# Values estimated by a neural network for known or invented materials (not simulated directly)

Ba2Mg3F10 [C2/m, #12] by ML-r²SCAN => energy separation between the two lowest conduction bands 0.93 eV
CuMoO3 [P21/m, #11] by ML-r2SCAN+U => specific heat at constant volume at 298 K 0.465 kJ/(kg K)
NaIrSe2 [P63/mmc, #194] by ML-HSE06+D3 => estimated E_g^SOC 1.64 eV
CrTiSbO6 [P-421m, #113] by ML-r²SCAN => J_s 0.000 T
SrCa2Zr6N6O6 [Ia-3, #206] by ML-r²SCAN => Fröhlich α (electrons) 1.58
Y3Na3TiSe8 [R-3m] by ML-HSE06 => estimated direct gap E_g^dir 1.66 eV
SrCSn [P63/mmc, #194] by ML-r²SCAN => cohesive energy E_c 4.58 eV/atom
Sr6Ni2RuO12 [C2/m, #12] by ML-r2SCAN+U => density of states at the Fermi level with spin-orbit coupling 0.208 per eV per atom
RhGeTe [P21/c] by ML-r²SCAN => estimated volume deformation potential of the band gap a_V -1.18 eV
C2H7FeO8Pd (110) surface [P1, #1], from the bulk band edges by ML-r2SCAN+U+rVV10 => electron affinity χ 4.13 eV
Sr2In3N2 [Cmcm, #63] by ML-r²SCAN => smallest principal Drude plasma energy ħω_p 1.06 eV
LaGaPtAl [R3m, #160] by ML-r²SCAN => K/G 2.34